A fitted model's guesses for known or invented materials (not first-principles results)

* Fm-3m MgO(100) on R-3m MgCN2(11-20): ML-r²SCAN+rVV10 with HSE06 band edges valence offset (film less substrate) -0.72 eV
* Al12In15As17P10 in P-4m2, no. 115, antisite indium on the aluminum sublattice (In_{Al}): ML-DD-RSH-CAM (remark: further charges may be stable) transition level above valence band (0/-1) 1.94 eV
* (101)-oriented TiCeSb surface in Pnma, no. 62: ML-r2SCAN meta-GGA work function 3.05 eV
* CrGeO3 in C2, no. 5: ML-r²SCAN+U hole mass 4.8 m_e
* Si (100)–NbAl3 interface, with Sn segregation: ML-r2SCAN meta-GGA interface energy 1.33 J/m²
* (11-3)-oriented tin dichloride surface in C2, no. 5: ML-r2SCAN meta-GGA surface energy 0.08 J/m2
* ZnHg2Se3 in Imm2, Se vacancy: ML-HSE06 hybrid DFT (remark: further charges may be stable) transition level above valence band (+1/0) 0.48 eV
* a-Al–Mg–Si–O (20.8 at.% Al, 9.6 at.% Mg, 9.6 at.% Si and 60 at.% O): ML-r2SCAN meta-GGA (remark: a learned potential made the glass) formation energy -3.03 eV/atom
* Hg2CdSeS2 in Imm2, no. 44: ML-HSE06 hybrid DFT electronic permittivity 7.78
* MoP on ZnO(0001): ML-r²SCAN with HSE06 band edges (remark: this method failed a lab check) electron barrier -0.11 eV
* Ru2TeS3 in P21: ML-r²SCAN+rVV10 (remark: without LO-TO splitting) highest zone-center phonon frequency 411 cm-1
* Y2Al6Zn3NiS16 in P1, no. 1: ML-HSE06 hybrid DFT predicted band gap 2.56 eV
* monoclinic TaSe3 (001) on top of tetragonal SnO2 (100), coincidence cell 3: ML-r²SCAN+rVV10 with HSE06 band edges (remark: this method failed a lab check) electron barrier -0.16 eV
* Pt3Sn(111) on ZnWO4(010) (wolframite structure): ML-r²SCAN+rVV10 with HSE06 band edges electron barrier 0.99 eV
* (10-2)-oriented IrTi(SO4)2 surface in P-1, no. 2, from the bulk band edges: ML-r2SCAN meta-GGA ionization energy 6.04 eV
* monolayer PdSe2 on TiN(110): ML-r²SCAN+rVV10 unrelaxed work of separation 2.72 J/m²
* glassy indium-yttrium-selenium (36 at.% In, 33 at.% Y and 31 at.% Se): ML-r²SCAN with HSE06's shift (remark: a learned potential made the glass; this method failed a lab check) predicted Tauc gap 1.56 eV
* I4/mmm MoSi2(110) on Pn-3m SiC2N4(111): ML-r²SCAN+rVV10 with HSE06 band edges (remark: this method failed a lab check) electron barrier 2.78 eV
* FeNiLa4 in P4/mmm, (001) surface: ML-r2SCAN meta-GGA adsorption energy of NH3 by r2SCAN -0.68 eV
* P213 CoSi(111) on 6H SiC(0001)B: ML-r²SCAN+rVV10 with HSE06 band edges (remark: this method failed a lab check) electron barrier 1.21 eV
* ordered Ge0.5Si0.5S2 in I-4, no. 82, antimony incorporated on the germanium sublattice (Sb_{Ge}): ML-HSE06 hybrid DFT (remark: further charges may be stable) transition level above valence band (0/-1) 2.13 eV
* glassy Hf19.8Ta11.6O68.6: ML-r²SCAN+rVV10 (remark: a learned potential made the glass) density 8.87 g/cm³
* (211)-oriented Ta5Sb4 surface in I4/m, no. 87: ML-r2SCAN meta-GGA work function 4.34 eV
* glassy germanium-silicon-arsenic-antimony (34 at.% Ge, 15 at.% Si, 38 at.% As and 13 at.% Sb): an ML model of a learned potential density 4.78 g/cm³